Estimates, from a fitted model

# ML-estimated band-gap energy [eV]
KGe3As0.75P2.25, 1.64
Cu0.01Ca1.99PbO4, 2.90
Ba5Sn2As0.48P5.52 (Pbam), 0.77
K0.96Rb0.04PrO2, 4.64
NaIn0.97Rh0.03Br4, 3.42
Ba1 Cd1 Se3, 1.88
Cu3 S3 Sc1, 1.14
CdSe0.57Te0.43, 1.42
Cs7Zn0.25Au4.75O2 (Immm), 1.75
Cr2 Ge1 O4, 2.33
Sb2 Se7 Sr3, 1.30
Cl1 Hg3 P1 S4 (P63mc), 2.66
Sn2SeBr2, 1.81
Cr4 F2 O9 Pb2, 1.34
PbS0.95O0.05, 0.49
Cd0.91Cs2Hg5.09Se7, 1.27
C0.95N0.05, 1.81
B1 F2 K1 Mg2 O3, 7.72
F1 O1 Rh1, 1.84
Gd1 Ni1 O1 Te1, 0.93
O3 Pt1 Sr1, 1.76
Ba1 Cu2 S5 Si1, 2.94
Cu4 Se15 Zr3, 0.99
Cu1.4Zn1.6InS4, 2.02